Estimates from a network trained on simulations:

| Crystal | Symmetry | Theory | Result |
|---|---|---|---|
| Fe₃O₁₂SiSr₄ | Im-3m | ML-r2SCAN+U | compression modulus 170 GPa |
| S in Rh at 750 K | - | ML-r2SCAN | grain-boundary segregation free energy ΔG_seg -1.54 eV |
| SrAg2NiF6 | Pmmn | ML-r2SCAN+U | CBM effective mass 0.54 m_e |
| BrCa₂O₄P | P2₁ | ML-r2SCAN | ε∞ 2.91 |